Compound	Theory	Band offset VBM(LiI) − VBM(CaSnO3) [eV]
LiI(110) (Fm-3m)/CaSnO3(100) (Pnma) heterojunction	ML-r2SCAN+rVV10 with HSE06 band edges	1.71